Estimates, from a fitted model

# ML-estimated volume per atom [Å³/atom]; ML-estimated ΔH_f [eV/atom]
ZrTiS₄ 20.8 -1.59
Na3(SeO4)F (P-43m) 13.82 -1.85
Sm₃Pb₂C₇N₂F₁₄ 14.12 -2.15
K₂CoCuF₇ 14.06 -2.48
MgOS₆Si₂Sr₂ (P4̄2₁m, tetragonal) 22.5 -1.86
Na₂SrBaP₂S₈ (P3̄m1, trigonal) 24.7 -1.34
Hf₂HgNa₂O₉Pr₂ 14.17 -3.02
SrAg₂Ga₂ 21.9 -0.32